Estimates, from a fitted model

# ML-estimated static permittivity; ML-estimated formation enthalpy [eV atom⁻¹]; ML-estimated optical dielectric constant; ML-estimated bulk modulus B [GPa]; ML-estimated Young's modulus [gigapascals]
fluorine (F), 2.82 -0.22 2.2 4.01 8.9
Ga4GeS8, 9.6 -0.85 5.5 43.7 63
Ca₃PrTa₃O₁₂, 28.7 -3.39 4.1 139 192
NH₄BrO₄ [I4₁/a], 5.0 -0.29 2.7 13.2 16.1
Co₂BTe₄, 17.8 -0.16 16 55 67
Al₂As₄O₉, 7.6 -2.06 3.4 31.9 55
EuTiNbO₆, 33.8 -3.29 5.0 160 193
Li2SrMnO4, 12.6 -2.40 4.2 95 144